Estimates, from a fitted model

# ML-estimated resistivity [microhm-centimetres]; ML-estimated hardness [GPa]; ML-estimated formation enthalpy [eV/at.]; ML-estimated Debye temperature [kelvin]; ML-estimated rigidity modulus [GPa]
AlCoAs: 48.7 8.0 -0.48 407 64
ZrTc: 13.6 4.04 -0.40 327 60
BaSi3: 100 3.76 -0.35 337 30
YPd2Ge (Fm-3m, #225): 99 4.00 -0.92 212 24
Ir3N: 29.5 10.0 0.24 364 160
Fe3Sb: 82 3.85 -0.03 296 46
Y3Fe4Si4: 219 8.8 -0.64 429 66
YOs3In2: 149 6.5 -0.10 253 65